A fitted model's guesses for possibly hypothetical materials (not calculations):

With ML-r2SCAN, we obtain for Sn2CuHf6 in #189 an E_form of -0.32 eV atom⁻¹. Calculations on Mo4Sn2Nd2O15 in #4 with ML-r2SCAN+U yield an E_form of -2.37 eV atom⁻¹.